Every entry in this file is a machine-learned estimate of what the listed functional would return, not a calculated or measured result. Some random noise has been added.

The value we adopt for the ML-predicted DFT (r2SCAN) impurity-modified work of separation of an overlayer of K(110) on Ti-terminated Ti2AlN(0001) with an amount of boron equivalent to 1/2 ML at the buried interface (remark: not checked against measurements) is 1.1 J m-2.
ML-predicted r2SCAN+rVV10 | the W(110)/MoSi2(101) boundary decorated with oxygen at a coverage of 1/3 ML (remark: this method has passed no lab check, and failed one on pairs that react) | work of separation (relaxed separated slabs minus the joined interface, per unit area, with the impurity on its preferred side) | 2.5 J m-2
For the In–Cd complex (In_Ge–Cd_Ge) in Ge, the E_bind for neutral defects (isolated defects minus complex) expected from ML-predicted hybrid DFT (HSE06) is about 0.5 eV.
The ML-predicted hybrid DFT (HSE06) value of the pairing energy for neutral defects (positive = bound) for a substitutional iron impurity complexed with a substitutional ruthenium impurity (FeGe–RuGe) in α-germanium is about 0.8 eV.
The entry for the amorphous Tm0.9Zn0.1O1.45/Ge(001) heterointerface hosting bismuth on the Ge sublattice (remark: an idealized interface; a learned potential made the glass) records the ML-predicted DFT (r2SCAN) dopant segregation energy as about -1.4 eV.
The ML-predicted DFT (r2SCAN) data give the energy of segregation (dopant at the optimal interface site minus dopant in the semiconductor) for the TaSn2/Si(001) interface with substitutional carbon (remark: an idealized interface) as -0.2 eV.
Method: ML-predicted DFT (r2SCAN); property: bulk-to-interface transfer energy (dopant energy at the best interface site minus that in the semiconductor); structure: an extra chlorine atom between lattice sites located at the Si(110)/ErSi (CrB type) boundary (remark: an idealized interface); value: -4.2 eV.
For a system consisting of a single iron interstitial at the plane of contact between YIr2 and Ge(110) (remark: an idealized interface), the ML-predicted DFT (r2SCAN) interfacial segregation energy is about -2.0 eV.
Turning to the B_Si substitutional defect at the Si(110) face beneath a layer of NbB2 (remark: an idealized interface), the ML-predicted DFT (r2SCAN) best-site segregation energy (interface minus semiconductor interior) amounts to -0.7 eV.
With ML-predicted hybrid DFT (HSE06), the binding energy for neutral pair from neutral constituents (positive if bound) for the antimony–lithium complex (Sb<sub>Si</sub>–Li<sub>i</sub>) in Si is about 0.53 eV.
Evaluating the capture energy (drop in energy on adding one neutral interstitial to the neutral cluster) for an extra lithium atom between lattice sites trapped by a vacancy with two N on neighbouring lattice sites in silicon with ML-predicted hybrid DFT (HSE06) gives 1.58 eV.
Evaluating the dopant segregation energy (best interface site relative to the semiconductor interior, negative if the interface is preferred) for the scandium interstitial at the junction of Pd2Ge and Si(111) (remark: an idealized interface) with ML-predicted DFT (r2SCAN) gives -1.8 eV.
In this work, the binding energy (positive if they attract) (between neutral defects) for the Co–Nb complex (Co_{Sn}–Nb_{Sn}) in rutile SnO2 (P4_2/mnm) at the ML-predicted hybrid DFT (HSE06) level is 2.41 eV.
